Machine-learning estimates for real and hypothetical materials (not calculations):

| crystal | symmetry | theory | formation energy [eV/atom] |
|---|---|---|---|
| Ca₂SbAs₂ | No. 127 | ML-r2SCAN+rVV10 | -0.94 |
| La6PBr7Cl | P42/mmc | ML-r2SCAN+rVV10 | -2.04 |
| CuIn2S4 | I-4 | ML-r2SCAN+rVV10 | -0.53 |
| ZrNbGe₂ | No. 227 | ML-r²SCAN | -0.57 |